Predictions of a model fitted to DFT for real and hypothetical materials.

When Ba3IrIn3 (C2/m, no. 12) is calculated with ML-r2SCAN, the estimated band gap with spin-orbit coupling is 0.00 eV.